Estimated by a model fitted to DFT

compound & theory & remark & work of separation [J/m²] \\
\hline
AlB2-type YSi$_2$(11$\bar{2}$0)/SnS(100) & estimated r2SCAN+rVV10 & this method failed a lab check: work of separation & 0.6 \\
Mn$_5$Ge$_3$(10$\bar{1}$0)/Bi$_2$Ir$_2$O$_7$(100) & estimated r2SCAN+rVV10 & - & 2.2 \\
Ir$_4$Si$_5$(001)/Cu$_2$CdGeTe$_4$(001) & estimated r2SCAN+rVV10 & this method failed a lab check: work of separation & 1.4 \\
NiO(100)/CaZrO$_3$(010) & estimated r2SCAN+rVV10 & - & 1.9 \\
Tc(10$\bar{1}$1)/BiGaO$_3$(100) & estimated r2SCAN+rVV10 & this method failed a lab check: work of separation & 2.4 \\
ZnSnAs$_2$(100)/MgAl$_2$O$_4$(100) & estimated r2SCAN+rVV10 & - & 1.5 \\
HoRh(110)/rhombohedral BaTiO$_3$(11$\bar{2}$0) & estimated r2SCAN+rVV10 & this method failed a lab check: work of separation & 2 \\
Pd$_4$Se(110)/Cu(111) & estimated r2SCAN+rVV10 & - & 3.3 \\
LaMg$_2$(100)/YF$_3$(010) & estimated r2SCAN+rVV10 & this method failed a lab check: work of separation & 0.6 \\
Fm-3m Pb(100) on Cmcm NiB(010) & estimated r2SCAN+rVV10 & - & 1.7 \\
Ru(10$\bar{1}$1)/Ta$_4$AlC$_3$(0001) & estimated r2SCAN+rVV10 & - & 5.8 \\
PrCd(110)/TiW(111) [bcc (111)] & estimated r2SCAN+rVV10 & - & 3 \\
Pd(100)/Fe$_3$Al$_2$Si$_4$(001) & estimated r2SCAN+rVV10 & - & 4.8 \\
Pm-3m BaMoO3(110) on Fm-3m PbSe(100) & estimated r2SCAN+rVV10 & this method failed a lab check: work of separation & 0.8 \\
IrO$_2$(100)/CoSi(110) & estimated r2SCAN+rVV10 & - & 3.7 \\
PdTe(0001)/Nb$_3$Ge(111) & estimated r2SCAN+rVV10 & - & 3.5 \\